Neural-network predictions for possibly hypothetical materials.

amorphous 57SiO2–43SrO (mol%) | ML-r2SCAN (remark: a learned potential made the glass) | ΔE_form: -3.12 eV per atom
C3Co2Mn4P3Sc3 in Cmcm | ML-r2SCAN | Drude plasma energy ħΩ_p: 1.65 eV
CdZnTe2(001) with a Pt3Ga overlayer | ML-r2SCAN | interfacial energy γ: 0.71 J m-2
Ba2LaO6Ta in P21/c, Mg incorporated on the La sublattice | ML-r2SCAN with HSE06 band edges (remark: further charges may be stable) | trap level Et − Ev (0/−): 0.99 eV
antifluorite potassium hexabromoiridate(IV) | ML-r2SCAN+rVV10 | Drude plasma energy ħΩ_p: 1.44 eV
cubic TiIr3(110) on wurtz-stannite Cu2CdSiS4(010) | ML-r2SCAN+rVV10 with HSE06 band edges (remark: this method failed a lab check) | ΦBn: 1.27 eV
NiAl(110) on a MoO2(100) substrate | ML-r2SCAN+rVV10 (remark: this method failed a lab check) | work of separation: 1.62 J m-2
AlCd5InLi2SeTe8 in C2 | ML-HSE06 | estimated Eg: 1.99 eV